Surrogate-model predictions

| crystal | theory | remark | work of separation [J/m²] |
|---|---|---|---|
| Pm-3n Nb3Sn(111) on P-3m1 MgBr2(0001) | ML-predicted r2SCAN+rVV10 | this method failed a lab check: work of separation | 0.44 |